Surrogate-model predictions

{"formula": "face-centered cubic Pb(110)/tetragonal Nb5Se4(110) junction", "xc": "ML-predicted r2SCAN+rVV10", "work of separation [J/m^2]": 0.76}
{"formula": "I41/a BaMoO4(001) on Fm-3m Rb2S(110)", "xc": "ML-predicted r2SCAN+rVV10", "work of separation [J/m^2]": 0.42}
{"formula": "L12 TmIn3(100)/high-temperature BaGeO3(001) junction", "xc": "ML-predicted r2SCAN+rVV10", "remark": "this method failed a lab check: work of separation", "work of separation [J/m^2]": 1.01}
{"formula": "tetragonal HgCdTe2(100) [zincblende (110)]/cubic NaF(100) junction", "xc": "ML-predicted r2SCAN+rVV10", "work of separation [J/m^2]": 0.17}